ML HfSe₂ on a Ni(100) electrode by ML-r2SCAN+rVV10 -> unrelaxed work of separation W_sep 1.34 J/m^2
β-Al0.25In0.25Ga1.5O3/β-Al1.5Ga0.5O3 on β-Ga2O3(001) by an ML model of a dielectric-dependent hybrid + SOC (remark: this method failed a lab check) -> valence band offset Ev(first layer) − Ev(second layer) 0.29 eV
RuB₂(001)/Sr₂PdO₃(001) by ML-r2SCAN+rVV10 (remark: this method failed a lab check) -> work of separation W_sep 1.58 J/m^2
Ga₃O₆Sc [Cm, No. 8] by ML-r2SCAN, averaged at 300 K, over all directions -> direction-averaged hole mass 3.3 m_0
AlBaMg₄PtSr [C2, No. 5] by ML-r2SCAN -> plasma frequency ωp 3.17 eV
MoSn₂Ti₅ [P4₂/mcm, No. 132] by ML-r2SCAN -> plasma frequency ωp 2.23 eV
ReSc on amorphous HfO2 by ML-r2SCAN (remark: a learned potential made the glass; this method failed a lab check) -> eWF 3.38 eV
Y8Te4SeS3 [R-3m] by ML-r2SCAN+rVV10 -> plasma frequency ωp 2.26 eV